Rough figures, taken from calculations and perturbed at random

With approximate HSE06, we obtain for a complex of a H atom at an interstitial site and a H interstitial in molybdenite (MoS2) (P63/mmc) a reaction energy gain for H_i(0) + H_i(0) → H_i–H_i(0) of 1.87 eV. With approximate HSE06, we obtain for a nearest-neighbor pair of S at a N site and a Ge_Ga substitution in hexagonal GaN a binding energy for Ge_Ga(+1) + S_N(+1) → Ge_Ga–S_N(+2) of -1.16 eV.